Estimates from a network trained on simulations for real and hypothetical materials (not calculations).

[ML-r2SCAN+U] NiPdF6 (space group R-3): vib. free energy (50 K) = 58 meV/atom
[ML-DFT (r2SCAN)] Zn9AgSb2 (space group P4/mmm): imaginary part of the interband dielectric function at 0.75 eV = 90
[ML-r2SCAN+rVV10] Ba4AsPCl2 (space group P2/m): ΔE(VB1–VB2) = 0.00 eV
[ML-r2SCAN+rVV10] Sr5Ca3ZnAsN4 (space group R32): bulk-to-shear modulus ratio = 1.9
[ML-DFT (r2SCAN)] CoGaNiS4 (space group P4122): net spin moment = 0.00 μB per atom
[ML-r2SCAN, against HSE06's band edges] Ag2CdSnS4 (space group Pmn21), Fe on Ag's site: deepest defect transition level, from the nearer of the VBM and CBM = 0.41 eV
[ML-DFT (r2SCAN)] BaLa2PdS5 (space group I4/mcm): specific heat at constant volume at 298 K = 0.31 kJ/(kg K)
[ML-DFT (r2SCAN)] CaYFe10 (space group F-43m): imaginary part of the interband dielectric function at 1 eV = 34
[ML-DFT (r2SCAN)] Sr2Y(CO3)2F3 (space group Pbcn): ionic dielectric constant ε_ion = 6
[ML-DFT (r2SCAN)] UNb3Rh6 (space group P21/m): cohesive energy of the solid = 6.3 eV per atom
[ML-DFT (r2SCAN)] Y3Pd4Ge2 (space group C2/m): T_vis of a 10 nm film = 39 %
[ML-DFT (r2SCAN)] Sc6Co8Ir8Si7 (space group Fm-3m): maximum local moment m_max = 1.4 Bohr magnetons
[ML-r2SCAN+rVV10] C2H8FN4O4P (space group Cc): second-order elastic constant C11 = 36 GPa
[ML-DFT (r2SCAN)] KRbAl2H8 (space group Pban): mass density = 1.6 g/cc
[ML-DFT (r2SCAN)] Zr2Ni2Cu2InAl (space group P-4m2): solar absorptance at zero transmittance = 49 %
[ML-DFT (r2SCAN)] Na2FeGeO4 (space group I-4): me* along c = 0.4 m_e
[ML-r2SCAN+U] MgSn4Co6O16 (space group Cm): mean-field critical temperature = 79 K
[ML-DFT (r2SCAN)] Hf2YNiMg2Ga3 (space group Amm2): lowest bare plasma energy over all polarisations = 2.1 eV
[ML-DFT (r2SCAN)] Rb3Rh2O6 (space group R-3): Fermi-surface rms average of vF = 1.5 ×10⁵ m/s
[ML-DD-r2SCANH with spin-orbit coupling] Bi2ZnZrO6 (space group P21): offset of the lowest direct gap above the band gap computed with DD-r²SCANH = 0.12 eV
[ML-DFT (r2SCAN)] Zr2Ni4AuAl (space group P-3m1): minimum plasma energy ħω_p = 3.4 eV
[ML-DFT (r2SCAN)] Ca2Zn8In4Cu7 (space group P-3): product of bulk resistivity and mean free path (ρ0λ) along the optimal axis = 12 ×10⁻¹⁶ Ω m²
[ML-r2SCAN with spin–orbit coupling] BaSr2Ge3S9 (space group P-1): spin-orbit-induced spin splitting in the valence band = 0.0 meV
[ML-r2SCAN+U and HSE06] CuFeTa4O12 (space group Cmmm): intensity of the strongest IR band = 5634 km/mol